Crystal & Symmetry & Method & Small-sphere absorption in water over the 400–700 nm range [μm²/μm³] \\
\hline
Mn2Rh3Ge & P-3m1 & ML-r2SCAN & 13.6 \\